Estimates from a network trained on simulations for materials that may not exist (not simulated directly):

As<sub>4</sub>Li<sub>3</sub>O<sub>12</sub> (space group P-1) / ML-DFT-HSE06 / predicted electronic band gap 2.41 eV
BBe<sub>4</sub>LiN<sub>4</sub> (space group Pmmn) / ML-DFT-HSE06 / predicted electronic band gap 4.35 eV
Cd<sub>3</sub>K<sub>8</sub>O<sub>9</sub>Rb<sub>4</sub> (space group Imm2) / ML-DFT-HSE06 / predicted electronic band gap 2.40 eV
P<sub>4</sub>Sr<sub>4</sub>V (space group P4<sub>2</sub>/nmc) / ML-DFT-HSE06 / predicted electronic band gap 0.32 eV
Nb4GeSe4S2O2 (space group F-43m) / ML-DFT-HSE06 / predicted electronic band gap 0.31 eV
GeMoSe<sub>5</sub> (space group Pc) / ML-DFT-HSE06 / predicted electronic band gap 1.60 eV
Rh<sub>2</sub>S (space group Cmcm) / ML-DFT-HSE06 / predicted electronic band gap 0.00 eV
In2NHSe (space group I-4m2) / ML-DFT-HSE06 / predicted electronic band gap 1.07 eV
H<sub>20</sub>C<sub>13</sub>N<sub>3</sub>O<sub>8</sub> (space group R3m) / ML-DFT-HSE06 / predicted electronic band gap 2.84 eV
Te<sub>2</sub>H<sub>8</sub>C<sub>6</sub>SeN<sub>8</sub>O<sub>3</sub> (space group C2/m) / ML-DFT-HSE06 / predicted electronic band gap 2.56 eV
Hg<sub>2</sub>O<sub>7</sub>SrTi<sub>2</sub> (space group P1) / ML-DFT-HSE06 / predicted electronic band gap 3.05 eV
BiN<sub>3</sub> (space group R-3m) / ML-HSE06 with spin-orbit coupling / predicted electronic band gap 0.98 eV
Au<sub>2</sub>BaF<sub>12</sub> (space group P-4m2) / ML-DD-r2SCANH with spin-orbit coupling / predicted electronic band gap 6.82 eV
Ca<sub>2</sub>HfO<sub>4</sub> (space group P4<sub>2</sub>/ncm) / an ML model of an optimally tuned hybrid with spin-orbit coupling / predicted electronic band gap 6.60 eV
Cr<sub>3</sub>Cs<sub>2</sub>Mg<sub>2</sub>O<sub>12</sub> (space group P2<sub>1</sub>3) / ML-DFT-HSE06 / predicted electronic band gap 4.26 eV
Hg<sub>2</sub>Mg<sub>2</sub>S<sub>2</sub>Se<sub>5</sub>SnSr<sub>2</sub> (space group Cmc2<sub>1</sub>) / ML-DFT-HSE06 / predicted electronic band gap 1.54 eV